(210)-oriented V2RuGe surface (F-43m, cubic); ML-RPBE; RPBE adsorption energy of CO: -1.79 eV
(21-31)-oriented Ta5MoN6 surface (P-62m, hexagonal); ML-DFT (r2SCAN); E_surf: 2.93 J m-2
V12CuAl3 (Pmmm, orthorhombic); ML-DFT (PBEsol); bulk modulus B0: 181 GPa
(301)-oriented Li2AgBi surface (Pnma, orthorhombic); ML-r2SCAN+D4; E_surf: 0.57 J m-2
amorphous As39In12Te49; ML-r2SCAN+rVV10 (remark: a learned potential made the glass); density ρ: 5.44 g cm⁻³
ZnSeTe (Te fraction 0.3125)–AlAs heterointerface, (001) orientation, at the in-plane lattice constant of ZnSe; ML-HSE06+SOC (remark: this method failed a lab check); Ec(AlAs) - Ec(ZnSe0.6875Te0.3125): 0.00 eV
amorphous SiO2/HfO2 with a mixed-oxide dipole layer (75% La, 25% Hg); ML-DFT (r2SCAN) (remark: a learned potential made the glass; this method failed a lab check; the HfO2 is largely crystalline); ΔVt: -0.783 V
C11H10AsO3 (P21/m); ML-hybrid DFT (HSE06); predicted band gap: 3.61 eV